Output of a DFT surrogate for real and hypothetical materials (not first-principles results):

ML-r²SCAN and r²SCAN+rVV10 predicts that Fe4TeSe3 (space group Amm2) has a high-frequency dielectric constant of 10.9.
ML-r2SCAN predicts that Cs₇Na₂Hg₇Ge₇P (space group #2) has an E_form of -0.26 eV atom⁻¹.